Q: What does ML-r2SCAN give for Cu1 Sc1 Tm4 [P4/mmm]?
A: The energy of formation is -0.05 eV per atom.